Surrogate-model predictions

surrogate HSE06 predicts that interstitial O neighboring the Mn interstitial in monoclinic hafnia in P21/c has a binding energy (positive if they attract) (Fermi level at the conduction band's bottom) of -0.07 eV.